Estimated by a model fitted to DFT

Nb3B2 (110) on top of Na (110) / estimated r2SCAN+rVV10 / ideal work of separation: 1.55 J/m²
ZrN (100) on top of Mo2GaC (0001) / estimated r2SCAN+rVV10 / ideal work of separation: 3 J/m²
DyCl3 (001) on top of PrOI (001) / estimated r2SCAN+rVV10 / ideal work of separation: 0.27 J/m²
Nb2C (100) on top of Ca4As2O (001) / estimated r2SCAN+rVV10 (remark: this method failed a lab check: work of separation) / ideal work of separation: 1.58 J/m²
TiSe (10-10) on top of SrCN2 (11-20) / estimated r2SCAN+rVV10 (remark: this method failed a lab check: work of separation) / ideal work of separation: 0.54 J/m²
P4/mmm FeNi(001) on Fm-3m NaCl(100) / estimated r2SCAN+rVV10 (remark: this method failed a lab check: work of separation) / ideal work of separation: 0.45 J/m²
TaB2 (0001) on top of Dy (10-10) / estimated r2SCAN+rVV10 / ideal work of separation: 4.35 J/m²
I4/mmm NbGa3(112) on P4/mmm TaRu(110) / estimated r2SCAN+rVV10 / ideal work of separation: 4.19 J/m²
Hf2Si (101) on top of K2PtCl4 (111) / estimated r2SCAN+rVV10 (remark: this method failed a lab check: work of separation) / ideal work of separation: 2.11 J/m²
I41md NbP(101) on P63/mmc Ti2GaN(10-10) / estimated r2SCAN+rVV10 / ideal work of separation: 2.28 J/m²
CuSe2 (101) on top of Pb (100) / estimated r2SCAN+rVV10 / ideal work of separation: 0.71 J/m²
Cmcm ZrSi2(001) on Pnma Pt3Ge2(101) / estimated r2SCAN+rVV10 / ideal work of separation: 2.7 J/m²
In (101) on top of ZrRu (100) / estimated r2SCAN+rVV10 / ideal work of separation: 3.64 J/m²
ScSb (100) on top of AlAs (110) / estimated r2SCAN+rVV10 (remark: this method failed a lab check: work of separation) / ideal work of separation: 0.57 J/m²
Zr (0001) on top of BaNbO3 (110) / estimated r2SCAN+rVV10 / ideal work of separation: 2.62 J/m²
CaTe (100) on top of ScPO4 (110) / estimated r2SCAN+rVV10 / ideal work of separation: 0.42 J/m²
Li (110) on top of ScNi2 (111) / estimated r2SCAN+rVV10 / ideal work of separation: 2.24 J/m²
YOF (0001) on top of HgF2 (100) / estimated r2SCAN+rVV10 / ideal work of separation: 1.01 J/m²
Ga (010)/B-terminated NbB2 (0001) interface / estimated r2SCAN+rVV10 (remark: this method has passed no lab check, and failed one on pairs that react) / ideal work of separation: 2.42 J/m²
NaI (100) on top of hexagonal MoTe2 (0001) / estimated r2SCAN+rVV10 / ideal work of separation: 0.24 J/m²
P4/nmm ZrSiSe(001) on Cmcm Nb2B3(010) / estimated r2SCAN+rVV10 / ideal work of separation: 2.04 J/m²
Y5Si3 (10-10) on top of CaBr2 (010) / estimated r2SCAN+rVV10 (remark: this method failed a lab check: work of separation) / ideal work of separation: 0.82 J/m²
TmAu (100) on top of cubic TaN (100) / estimated r2SCAN+rVV10 / ideal work of separation: 2.56 J/m²
BeS (100) on top of IrF3 (10-14) / estimated r2SCAN+rVV10 / ideal work of separation: 2.93 J/m²
TiH2 (112) on top of K2O (110) / estimated r2SCAN+rVV10 (remark: this method failed a lab check: work of separation) / ideal work of separation: 2.06 J/m²
Fm-3m MnS(100) on P42/nmc ZrO2(100) / estimated r2SCAN+rVV10 / ideal work of separation: 1.25 J/m²
Cu (111)/Na2O (110) interface / estimated r2SCAN+rVV10 (remark: this method failed a lab check: a work of adhesion's change between two substrates) / ideal work of separation: 1.1 J/m²
monoclinic HfZrO4 (001) [ferroelectric hafnia (100)] on top of cubic GeTe (110) / estimated r2SCAN+rVV10 / ideal work of separation: 0.45 J/m²
P63/mmc Ti2InN(0001) on P-3m1 Pr2O2Se(01-11) / estimated r2SCAN+rVV10 (remark: this method failed a lab check: work of separation) / ideal work of separation: 2.12 J/m²
P-3m1 Ge2Sb2Te5(0001) on P63/mmc Na3P(0001) / estimated r2SCAN+rVV10 / ideal work of separation: 0.48 J/m²
Mg(0001) on BaWO4(101) (scheelite structure) / estimated r2SCAN+rVV10 (remark: this method failed a lab check: a work of adhesion's change between two substrates) / ideal work of separation: 0.4 J/m²
P4/mmm CoPt(001) on Fm-3m Cu(111) / estimated r2SCAN+rVV10 / ideal work of separation: 3.83 J/m²